Surrogate-model predictions for known or invented materials (not first-principles results)

With ML-HSE06, we obtain for Li3Se4 in C2/m a predicted bandgap energy of 0.6 eV.
Calculations on the Ag$_{2}$HgSiS$_{4}$(010) surface in Pmn2$_{1}$ (from the bulk band edges) with ML-HSE06 yield an ionization energy of 6.1 eV.